{"compound": "monolayer ZrS3 on Ti(0001)", "method": "ML-r2SCAN+rVV10 with HSE06 band edges", "remark": "this method failed a lab check", "n-type SBH [eV]": 0.1}
{"compound": "KTaO₃(100) on AlAs(110)", "method": "ML-r2SCAN+rVV10 with HSE06 band edges", "valence-band edge of KTaO₃ above that of AlAs [eV]": -3.0}
{"compound": "Sr₇CdO₈", "space_group": "Fm3̄m, #225", "method": "ML-HSE06, on the structure from r2SCANh", "HSE06 electronic dielectric constant": 3.5}
{"compound": "Rb2Hf2O5", "space_group": "C2/m", "method": "ML-HSE06, on the structure from r2SCAN", "HSE06 electronic dielectric constant": 3.0}
{"compound": "ScAs/6H-SiC(0001̄)", "method": "ML-DFT-r2SCAN", "interface energy [J/m²]": 2.2}
{"compound": "a-Ag₄₉Sb₄₄Si₇", "method": "ML-r2SCAN with HSE06's shift", "remark": "a learned potential made the glass; this method failed a lab check", "predicted Tauc bandgap E_g [eV]": 0.8}
{"compound": "AlAs₀.₂₅P₀.₇₅/Al₀.₈₇₅Ga₀.₁₂₅As₀.₅₆₂₅P₀.₄₃₇₅ heterojunction, coherently strained to (110)-oriented In₀.₀₆₂₅Al₀.₉₃₇₅P", "method": "ML-HSE06 + spin-orbit coupling", "remark": "this method failed a lab check", "conduction-band edge of Al₀.₈₇₅Ga₀.₁₂₅As₀.₅₆₂₅P₀.₄₃₇₅ above that of AlAs₀.₂₅P₀.₇₅ [eV]": 0.1}
{"compound": "Si₀.₂₅Ge₀.₇₅/Si₀.₆₈₇₅Ge₀.₃₁₂₅ heterojunction, coherently strained to (001)-oriented Si₀.₉₃₇₅Ge₀.₀₆₂₅", "method": "ML-HSE06 + spin-orbit coupling", "remark": "this method failed a lab check", "valence-band edge of Si₀.₂₅Ge₀.₇₅ above that of Si₀.₆₈₇₅Ge₀.₃₁₂₅ [eV]": 0.5}